Estimates, from a fitted model

Columns: ML-estimated electronic dielectric constant; ML-estimated energy gap [electron volts]; ML-estimated maximum zone-centre phonon frequency [cm⁻¹]
Fe(AuBr4)Br: 5.7 1.5 280
La3SbS6: 7.5 2.1 338
LiLa(MoO4)2 (P-1): 3.91 3.8 933
SrCu3Ge4O12: 4.56 2.4 767
B2As3H15: 3.15 5.5 2841
AgAsS4Tl2: 7.1 1.9 390
La2Si3.96Ge0.04CN6: 5.4 3.6 1107
Al0.61In0.39N: 4.84 3.3 767
NiMo3PdS8: 14.1 0.59 467
Cs3SrF5: 2.14 9.7 267
Au1.5Se0.5 (Pmma): 10.3 1.1 216
Li9N0.77S3.23: 3.99 3.2 551
NiS1.7Se0.3: 10.5 0.36 461
Zn0.91Cr2Co0.09O4: 4.46 3.0 685
NdCrN3: 11.3 1.0 861
Lu2TeO2: 6.6 2.0 510
SmScZn0.03S2.97: 7.1 2.0 360
Rb2ZnSiS1.48Se2.52: 4.07 3.2 539
Al0.64In0.13B0.0138Ga0.2162N: 4.56 4.2 822
K2SbAsI2O10: 3.24 3.5 858
ferrous selenate: 3.94 2.4 937
Sm2MgO4: 4.08 5.1 622
Sr5Cu2O7: 5.0 1.5 553
I2O7: 3.90 3.1 910